Estimates, from a fitted model

For each compound: ML-estimated θ_D [K]; ML-estimated thermal expansion coefficient [ppm/°C]; ML-estimated highest phonon frequency [THz]; ML-estimated bulk modulus [GPa]
Pd3Ta4O16 (C2/m, #12) 401, 4.5, 25.5, 171
MgGaPt 255, 14.4, 8.56, 113
NbLaS 263, 9.5, 9.71, 100
C8H12VN2O2S2 290, 23.4, 95.7, 13.2
Ba3Ge2N4 280, 11.4, 22.4, 72
GaZnTbC 358, 11.8, 16.1, 104
S0.6Bi2Se1.4Rh3.5 195, 12.7, 9.61, 109
TbAl2Zn20 361, 19.4, 9.12, 87
BeMgTe2 246, 6.6, 13.0, 48.8
Lu0.62Sc0.38MnSi 373, 12.2, 11.0, 110
Co2SrSb2 222, 15.9, 7.29, 53
TaErGe3 307, 10.5, 8.11, 119
Sr8H5PbBO2S 285, 16.7, 31.4, 42.4
PtFe3Sn 269, 11.3, 7.67, 140
platinum diboride 404, 6.9, 25.7, 274
NiYbS3 (I4mm, #107) 297, 12.9, 10.6, 82